- AgAuNi in #65: ML-DFT (r2SCAN) E_f 0.07 eV atom⁻¹